Properties predicted by machine learning for known or invented materials.

We ran ML-r²SCAN on CaScY [P4/nmm] and found that its bulk modulus B is 29 GPa.